formula, symmetry, functional, widest phonon gap [cm-1]
tetragonal AlLiSb4O8, "P-4b2, no. 117", ML-r2SCAN, 36
rhombohedral AgBa2O2F, "R-3m, no. 166", ML-r2SCAN, 114
cubic Ti3Se4, "Fd-3m, no. 227", ML-r2SCAN, 11
monoclinic HfHg3S2Cl6, "P2_1/c, no. 14", ML-r2SCAN+rVV10, 43
trigonal RhNb2Ta2N, "P3m1, no. 156", ML-r2SCAN, 213
monoclinic CuSe2O6F2, "P2_1, no. 4", ML-r2SCAN+rVV10, 174
La5IrGe2N, Cmc21, ML-r2SCAN, 63
monoclinic Mg3Se4O10Cl2, "C2/m, no. 12", ML-r2SCAN+U, 64
skutterudite cobalt triantimonide, -, ML-r2SCAN, 17
monoclinic MoSrF5, "C2/c, no. 15", ML-r2SCAN+U, 40
hexagonal B3MgRh2O9, "P6_3/mmc, no. 194", ML-r2SCAN, 224
tetragonal GaZn2CuSe4, "I-42m, no. 121", ML-r2SCAN, 5
monoclinic NaIn3Cr2O14H6, "C2, no. 5", ML-r2SCAN, 2330
monoclinic AuZn3K19S13, "P2/m, no. 10", ML-r2SCAN+rVV10, 30
orthorhombic ZnGe2O5, "Pbam, no. 55", ML-r2SCAN, 4
hexagonal ZnCaSi, "P6_3mc, no. 186", ML-r2SCAN, 20
orthorhombic Mn3Ba4O10, "Cmce, no. 64", ML-r2SCAN+U, 9
tetragonal WGd3O4Cl, "P4/nmm, no. 129", ML-r2SCAN, 21
monoclinic MnSnP2O8, "P2_1/m, no. 11", ML-r2SCAN+U, 222
tetragonal CoLa2MgS5, "I4/mcm, no. 140", ML-r2SCAN, 38
K2Co(SeO3)2, C2/m, ML-r2SCAN+U, 151
monoclinic AgBO2 (silver metaborate), "Cc, no. 9", ML-r2SCAN, 188
cubic ZrZn2Ge, "Fm-3m, no. 225", ML-r2SCAN, 4